ML-r2SCAN gives ZrMgO (Cmce) a universal anisotropy index of 1.45. ML-r2SCAN+rVV10 gives monoclinic YCdAsSe (C2/m, monoclinic) a formation energy with spin-orbit coupling of -1.27 eV/atom. ML-r2SCAN+rVV10 predicts that trigonal Sc$_2$YP$_3$ (P$\bar{3}$, trigonal) has an interband ε2 (1.5 eV) of 13.7. ML-r2SCAN predicts that Cs3AlS3 (P21/m) has a strongest infrared line of 443 cm-1. ML-r2SCAN gives orthorhombic Y$_3$Pt$_2$Sn$_3$ (Cmcm, orthorhombic) an elastic constant (C66) of 49.1 GPa. ML-r2SCAN gives Ti2CrNi (P4/mmm) an elastic constant (C12) of 105 GPa. ML-r2SCAN predicts that monoclinic Sc$_2$S$_3$ (P2$_1$/m, monoclinic) has a predicted gap slope with log volume of 2.80 eV. ML-r2SCAN gives orthorhombic ZrRhAg (Pnma, orthorhombic) a permittivity at 633 nm (ε2) of 19.9. ML-r2SCAN+rVV10 gives hexagonal Ca$_5$Sb$_3$ (P6$_3$/mcm, hexagonal) an elastic constant (C12) of 33 GPa. ML-PBEsol gives BaNb2Zn6Fe3Ag7 (Cm) a Young's modulus of 94 GPa. ML-r2SCAN predicts that orthorhombic MgNiPPt (Pnma, orthorhombic) has a cohesive energy of 4.48 eV/atom. ML-r2SCAN+U+rVV10 gives triclinic Ir$_8$Pd$_7$PbF$_{64}$ (P$\bar{1}$, triclinic) a lead of parallel spins over the best other order of -2 meV per magnetic atom.